Estimates, from a fitted model

Columns: ML-estimated heat of formation [eV/atom]; ML-estimated linear thermal expansion coefficient [10⁻⁶/K]; ML-estimated atomic volume [Å³/atom]
Zn3In2Se6 is -0.75 8.9 25
Cu₂Fe₂H₁₆Br₄O₁₁ is -1.03 17.3 11.4
PS₃ is -0.24 22.0 25
AlScClF₉ is -2.74 22.9 14.3
NaPrCl4 is -2.52 25.1 26
SiPdPt2 is -0.63 11.3 14.1
Sc3Tl10Se4S6 is -0.93 18.1 27
strontium calcium cobalt oxide Sr₀.₈Ca₀.₂CoO₂.₅ is -2.16 11.9 12.8